Estimated by a model fitted to DFT

formula, functional, remark, work of separation [J/m²]
Pnma Cs2S(001) on Pm-3m ScF3(100), ML-estimated r2SCAN+rVV10, -, 0.36
In(110)/cubic C(111), ML-estimated r2SCAN+rVV10, this method failed a lab check: work of separation, 2.97
I4/mmm TiAl3(101) on P2/c MgWO4(110), ML-estimated r2SCAN+rVV10, this method failed a lab check: work of separation, 1.66
LuPd(111)/Tm(0001), ML-estimated r2SCAN+rVV10, -, 2.9